Machine-learning estimates, not calculations

At the estimated r2SCAN level, interstitial Nb diffusion in Si (Fd-3m) (diamond-cubic, charge +3) shows an activation energy for migration of 1.58 eV.
According to ML-HSE06, Mg on the Al site paired with a F atom at an interstitial site in alpha-Al2O3 (R-3c) has a pair binding energy for a Fermi level at the valence band's top of 0.54 eV.
According to ML-HSE06, one Te atom in place of a host O atom and substitutional As on the Si site side by side in α-quartz SiO2 has a charge-conserving binding energy for As_Si(-1) + Te_O(0) → As_Si–Te_O(-1) of 1.43 eV.
According to ML-HSE06, interstitial C atoms with charge +2 in ZrO2 (P21/c) (monoclinic) has a rate-limiting migration barrier of 1.37 eV.
According to ML-estimated HSE06, an interstitial Ni atom adjacent to F at a site normally held by N in wurtzite GaN (remark: shallow levels aren't counted) has a +2/0 thermodynamic level (from VBM) of 2.47 eV.
According to ML-predicted HSE06, Ge at a site normally held by Si adjacent to B occupying one Si site in 3C-SiC (F-43m) has a fixed-charge binding energy (q = -1) of 0 eV.
According to ML-estimated HSE06, As replacing a Ga atom paired with substitutional N on the O sublattice in β-Ga2O3 has a fixed-charge binding energy (q = +3) of -0.53 eV.
At the surrogate HSE06 level, a C_N substitution next to substitutional Re on the B sublattice in hexagonal BN (remark: shallow levels aren't counted) shows an energy of the +2/+1 transition below the conduction band bottom of 5.41 eV.
At the surrogate HSE06 level, the Li_Hf substitutional defect and a vacant O site on neighbouring sites in monoclinic HfO2 shows a binding energy (positive if they attract) (Li_Hf(0) + v_O(+2) → Li_Hf–v_O(+2)) of 1.25 eV.
According to estimated HSE06, S at a Ge site paired with Te substituting for Ge in germanium has a binding energy (positive if they attract) (between neutral defects) of 1.67 eV.
According to ML-predicted HSE06, Ti on Zn's site next to a vacancy of S in zinc-blende ZnS has a binding energy with pair and constituents neutral of 0.84 eV.
At the ML-predicted HSE06 level, interstitial sodium diffusion in Y2O3 (Ia-3) (bixbyite, charge +1) shows a migration enthalpy of 1.39 eV.
At the ML-estimated HSE06 level, the C_O-Ca_In complex in bixbyite In2O3 (Ia-3) (remark: shallow levels aren't counted) shows a E_C − ε(+3/+1) of 0.02 eV.